Surrogate-model predictions for known or invented materials

Compound & Functional & Remark & CBO (barrier for electrons) [eV] \\
\hline
a-Ho₀.₆P₀.₄O₁.₉ gate dielectric on InGaAs₂ & ML-r2SCAN with hybrid band edges & a learned potential made the glass; this method failed a lab check; 4f levels left out & 3.90 \\